Estimates for ideal, clean interfaces

cubic ScPt3(110) grown on Cu3Au-type PaIr3(110) was studied in surrogate r2SCAN+rVV10, where its W_sep equals 5.6 J/m^2.
Within surrogate r2SCAN+rVV10, CsCl-type TbZn(100) grown on tetragonal Nb5Ge3(211) is found to have a W_sep of 3.2 J/m^2.
Within surrogate r2SCAN+rVV10, monoclinic NbSb2(001) grown on cubic Cu3Au(100) is found to have a W_sep of 3 J/m^2.
Within surrogate r2SCAN+rVV10, cubic VH2(111) grown on hexagonal Ti(10-11) is found to have a W_sep of 4 J/m^2.
Within surrogate r2SCAN+rVV10, cubic TiRu(111) grown on face-centered cubic Ag(110) is found to have a W_sep of 2.9 J/m^2.
Within surrogate r2SCAN+rVV10, tetragonal Mn2Au(110) grown on α-Al(100) is found to have a W_sep of 2.7 J/m^2.
orthorhombic SrZnO2(001) grown on rhombohedral Sr2NI(0001) was studied in surrogate r2SCAN+rVV10, where its W_sep equals 0.3 J/m^2.
Within surrogate r2SCAN+rVV10, hexagonal Tc(0001) grown on hexagonal MoSe2(0001) (remark: this method failed a lab check: work of separation) is found to have a W_sep of 1.4 J/m^2.
Within surrogate r2SCAN+rVV10, orthorhombic OsAs2(101) grown on orthorhombic TcP3(100) is found to have a W_sep of 2.3 J/m^2.
Within surrogate r2SCAN+rVV10, cubic GaAs(100) grown on tetragonal SmSF(001) is found to have a W_sep of 0.8 J/m^2.
P42/mnm RuO2(100) on Fm-3m TaN(100) was studied in surrogate r2SCAN+rVV10, where its W_sep equals 3.4 J/m^2.
Within surrogate r2SCAN+rVV10, fcc Au(110) grown on cubic ThN(100) is found to have a W_sep of 2.5 J/m^2.